ML-r2SCAN+rVV10 gives KCu₂AsCl₆ (R3̄) an effective mass (holes) of 20 m₀.
ML-r2SCAN+rVV10 predicts that BiICl₂ (C2/m) has an effective mass (holes) of 2.0 m₀.
ML-DFT (r2SCAN) gives Sc3Ga2AgW2O14 (C2/c) an effective mass (holes) of 7 m₀.
ML-r2SCAN+U predicts that Ni₂PdN₂O₇ (P1̄) has an effective mass (holes) of 4 m₀.
ML-r2SCAN+U+rVV10 predicts that K2InPuBr6 (P21/c) has an effective mass (holes) of 4 m₀.
ML-DFT (r2SCAN) predicts that CeHf₃O₈ (P1̄) has an effective mass (holes) of 2.8 m₀.
ML-r2SCAN+rVV10 gives CsK₂ScCl₆ (R3) an effective mass (holes) of 20 m₀.
ML-r2SCAN+rVV10 predicts that BeZn₃Sn₂S₇ (Pmmn) has an effective mass (holes) of 0.9 m₀.
ML-r2SCAN+rVV10 predicts that Pb₆TiS₈ (Fm3̄m) has an effective mass (holes) of 0.23 m₀.
ML-DFT (r2SCAN) gives SrTaN₃ (C2/m) an effective mass (holes) of 1.6 m₀.
ML-DFT (r2SCAN) gives Ca₇Al₁₄B₂O₃₁ (Pbca) an effective mass (holes) of 16 m₀.
ML-r2SCAN+rVV10 gives Ba₂HgSe₂F₂ (P4̄m2) an effective mass (holes) of 1.3 m₀.
ML-r2SCAN+rVV10 predicts that GeSrSe₂ (R3̄m) has an effective mass (holes) of 0.7 m₀.
ML-r2SCAN+U predicts that NiIn₃O₆ (Pcca) has an effective mass (holes) of 3.0 m₀.
ML-r2SCAN+U gives FeSiSbO₆ (P3̄1c) an effective mass (holes) of 2.8 m₀.
ML-DFT (r2SCAN) gives CsKPbF₆ (P312) an effective mass (holes) of 24 m₀.
ML-r2SCAN+U gives Zn₂LuRh₃O₈ (R3̄m) an effective mass (holes) of 4 m₀.
ML-DFT (r2SCAN) gives SrMgPF (P4/nmm) an effective mass (holes) of 0.9 m₀.
ML-DFT (r2SCAN) predicts that Cs2Se2O6 (P63mc) has an effective mass (holes) of 3 m₀.
ML-r2SCAN+rVV10 gives Si₄H₄Br₂O₂ (Pbca) an effective mass (holes) of 2.1 m₀.
ML-r2SCAN+U gives Sr₄Ca₂H₃O₁₂F₃ (Ibca) an effective mass (holes) of 10 m₀.
ML-r2SCAN+rVV10 predicts that Ge16H10INO2 (P-1) has an effective mass (holes) of 1.1 m₀.
ML-DFT (r2SCAN) predicts that NaSbF₆ (Fm3̄m) has an effective mass (holes) of 13 m₀.
ML-DFT (r2SCAN) predicts that Lu3AlGe2Se8 (C2/m) has an effective mass (holes) of 0.6 m₀.